ML-r²SCAN + spin-orbit coupling gives VNb7Gd8O32 (space group C2, monoclinic) a spin splitting of the valence band of 0.13 meV.
ML-r²SCAN + spin-orbit coupling gives NaH5C7I4BrN (space group P21/m, monoclinic) a spin splitting of the valence band of 0.00 meV.